Within ML-r2SCAN, the (011) face of Nb2WCoGa3 (Cmcm) is found to have a vacuum work function of 4.4 eV.
Within ML-r2SCAN, the (100) face of CoSi3 (Im-3) is found to have a vacuum work function of 4.8 eV.
Within ML-r2SCAN, the (10-17) face of Y2PdAs2 (P63/mmc) is found to have a vacuum work function of 3.7 eV.
Within ML-r2SCAN, the (11-20) face of Fe6Ge2B (P-3m1) is found to have a vacuum work function of 4.3 eV.
Within ML-r2SCAN, the (001) face of Fe3Ru4Ge (I4/mmm) is found to have a vacuum work function of 4.4 eV.
Within ML-r2SCAN, the (10-11) face of LaNi3B2 (P6/mmm) is found to have a vacuum work function of 3.2 eV.
The (001) face of Nb2TaC3 (Immm) was studied in ML-r2SCAN, where its vacuum work function equals 3.6 eV.
Within ML-r2SCAN, the (310) surface of O3Pd4Zn7 (C2/m) is found to have a vacuum work function of 4.5 eV.
Within ML-r2SCAN, the (10-14) face of Sc7NCl12 (R-3) is found to have a vacuum work function of 3.5 eV.
The (114) face of YNi2Ga2 (I4/mmm) was studied in ML-r²SCAN+rVV10, where its vacuum work function equals 4.0 eV.
The (001) surface of BaScAu (P4/nmm) was studied in ML-r2SCAN, where its vacuum work function equals 2.1 eV.
The (101) face of Rh3ScBi (P21/m) was studied in ML-r²SCAN+rVV10, where its vacuum work function equals 4.1 eV.